Estimates for ideal, clean interfaces

ML-predicted r²SCAN+rVV10 run on YMg(100) on top of K2Se3(110) (remark: this method failed a lab check: work of separation) finished: work of separation = 3.5 J/m2
ML-predicted r²SCAN+rVV10 run on Ta(110) on Cu2O(111) (cuprite structure) (remark: this method failed a lab check: a work of adhesion's change between two substrates) finished: work of separation = 3.6 J/m2
ML-predicted r²SCAN+rVV10 run on ZrTe3(10-1) on top of RuIn3(101) (remark: this method failed a lab check: work of separation) finished: work of separation = 1.3 J/m2
ML-predicted r²SCAN+rVV10 run on DyNiSb(110) on top of K2O(110) finished: work of separation = 1.8 J/m2
ML-predicted r²SCAN+rVV10 run on Hf(0001) on top of Ba2NF(10-14) (remark: this method failed a lab check: work of separation) finished: work of separation = 1.7 J/m2
ML-predicted r²SCAN+rVV10 run on R-3 Pd20Te7(01-12) on Pm-3m HfIr3(100) finished: work of separation = 4 J/m2
ML-predicted r²SCAN+rVV10 run on ThN(100) on top of In2O3(100) (remark: this method failed a lab check: work of separation) finished: work of separation = 3.1 J/m2
ML-predicted r²SCAN+rVV10 run on Ibam Na3AgO2(001) on Fd-3m Si(100) finished: work of separation = 1.6 J/m2
ML-predicted r²SCAN+rVV10 run on BiNbO4(010) on top of RbNdS2(10-14) finished: work of separation = 0.5 J/m2
ML-predicted r²SCAN+rVV10 run on TiW(110) [bcc (110)] on top of NiB(010) finished: work of separation = 4.4 J/m2
ML-predicted r²SCAN+rVV10 run on TiGa3(001) on top of Mn2Au(001) finished: work of separation = 2.9 J/m2
ML-predicted r²SCAN+rVV10 run on NiSi(111) on top of MgF2(100) (remark: this method failed a lab check: work of separation) finished: work of separation = 0.5 J/m2
ML-predicted r²SCAN+rVV10 run on MgF2(110) on top of SrZnO2(001) finished: work of separation = 1.1 J/m2
ML-predicted r²SCAN+rVV10 run on Ba3SnO(100) on top of Ti2C(100) finished: work of separation = 1.5 J/m2
ML-predicted r²SCAN+rVV10 run on LaTe(100) on top of PbClF(001) (remark: this method failed a lab check: work of separation) finished: work of separation = 0.4 J/m2
ML-predicted r²SCAN+rVV10 run on KF(100) on top of monoclinic HfZrO4(001) [ferroelectric hafnia (100)] finished: work of separation = 0.9 J/m2
ML-predicted r²SCAN+rVV10 run on Cu6Sn5(100) on top of Ti3AlN(110) finished: work of separation = 3.4 J/m2
ML-predicted r²SCAN+rVV10 run on Ti3AlC2(0001) on top of ScGe(111) finished: work of separation = 3.2 J/m2
ML-predicted r²SCAN+rVV10 run on I4/m Ti5Te4(110) on Pnma IrSi(011) finished: work of separation = 1.5 J/m2
ML-predicted r²SCAN+rVV10 run on ScGe2(010) on top of FeAl3Si2(001) finished: work of separation = 2.4 J/m2
ML-predicted r²SCAN+rVV10 run on PrSF(001) on top of Sb2Se3(100) finished: work of separation = 0.3 J/m2
ML-predicted r²SCAN+rVV10 run on Pb(001) on Al-ended AlB2(0001) (aluminium diboride structure) (remark: this method has passed no lab check, and failed one on pairs that react) finished: work of separation = 1 J/m2
ML-predicted r²SCAN+rVV10 run on Fm-3m YSe(100) on P63/mmc Cr2AlC(0001) finished: work of separation = 2.1 J/m2
ML-predicted r²SCAN+rVV10 run on RuO2(110) on top of NaF(100) (remark: this method failed a lab check: work of separation) finished: work of separation = 0.7 J/m2